Surrogate-model predictions

cubic YMg (100)/orthorhombic LaAsTe (001) by ML-r2SCAN+rVV10 (remark: this method failed a lab check: work of separation) → work of separation 2.22 J m⁻²
cubic GeTe (111)/cubic BaZrO<sub>3</sub> (100) by ML-r2SCAN+rVV10 → work of separation 0.74 J m⁻²
cubic HfN (100)/hexagonal Ta<sub>4</sub>AlC<sub>3</sub> (0001) by ML-r2SCAN+rVV10 → work of separation 2.82 J m⁻²
cubic Cu (111)/hexagonal NbB<sub>2</sub> (11-20) by ML-r2SCAN+rVV10 → work of separation 3.42 J m⁻²
monoclinic Te<sub>2</sub>O<sub>5</sub> (001)/orthorhombic KO (111) by ML-r2SCAN+rVV10 → work of separation 0.56 J m⁻²
tetragonal ZrGeO<sub>4</sub> (001)/orthorhombic CsCuO (100) by ML-r2SCAN+rVV10 → work of separation 0.74 J m⁻²
monoclinic Hf<sub>2</sub>Te (001)/orthorhombic CaAg (010) by ML-r2SCAN+rVV10 → work of separation 0.96 J m⁻²
R-3 Mo3Te4(10-11) on P-31m Ta2N(10-10) by ML-r2SCAN+rVV10 → work of separation 2.29 J m⁻²
cubic ScPt<sub>3</sub> (111)/monoclinic TaTe<sub>2</sub> (20-1) by ML-r2SCAN+rVV10 → work of separation 1.47 J m⁻²
tetragonal RuO<sub>2</sub> (100)/cubic InTe (111) by ML-r2SCAN+rVV10 → work of separation 1.47 J m⁻²
tetragonal WSi<sub>2</sub> (110)/trigonal BaMg<sub>2</sub>P<sub>2</sub> (0001) by ML-r2SCAN+rVV10 (remark: this method failed a lab check: work of separation) → work of separation 1.8 J m⁻²
cubic MgPd (110)/orthorhombic Pd<sub>7</sub>Se<sub>4</sub> (010) by ML-r2SCAN+rVV10 → work of separation 2.27 J m⁻²
P21/m PbTi3O7(001) on Fm-3m Cs2ZrCl6(111) by ML-r2SCAN+rVV10 → work of separation 0.46 J m⁻²
orthorhombic HfGeTe<sub>4</sub> (010)/cubic TmNiSb (110) by ML-r2SCAN+rVV10 → work of separation 1.01 J m⁻²
W<sub>2</sub>C (101) covered by Y (0001) by ML-r2SCAN+rVV10 (remark: this method has passed no lab check, and failed one on pairs that react) → work of separation 3.81 J m⁻²
hexagonal CdS (10-10)/rhombohedral RbTmS<sub>2</sub> (0001) by ML-r2SCAN+rVV10 → work of separation 0.35 J m⁻²
hexagonal WC (11-20)/tetragonal Zr<sub>3</sub>GeO<sub>8</sub> (101) by ML-r2SCAN+rVV10 (remark: this method failed a lab check: work of separation) → work of separation 2.43 J m⁻²
tetragonal SmSF (001)/cubic ZnGa<sub>2</sub>O<sub>4</sub> (110) by ML-r2SCAN+rVV10 → work of separation 0.94 J m⁻²
tetragonal TiAl<sub>3</sub> (101)/trigonal BaSb<sub>2</sub>O<sub>6</sub> (11-20) by ML-r2SCAN+rVV10 (remark: this method failed a lab check: work of separation) → work of separation 3.33 J m⁻²
hexagonal ScB<sub>2</sub> (11-20)/tetragonal Ba<sub>2</sub>ZrS<sub>4</sub> (001) by ML-r2SCAN+rVV10 (remark: this method failed a lab check: work of separation) → work of separation 1.33 J m⁻²
Nb<sub>2</sub>C (0001) covered by Al<sub>3</sub>Sc (111) by ML-r2SCAN+rVV10 (remark: this method has passed no lab check, and failed one on pairs that react) → work of separation 3.86 J m⁻²
cubic MgAg (110)/hexagonal MoC (10-10) by ML-r2SCAN+rVV10 → work of separation 2.67 J m⁻²
hexagonal Os (10-11)/tetragonal Sn (100) by ML-r2SCAN+rVV10 → work of separation 3.58 J m⁻²
Im-3m K(100) on Fm-3m CoSi2(111) by ML-r2SCAN+rVV10 → work of separation 1.36 J m⁻²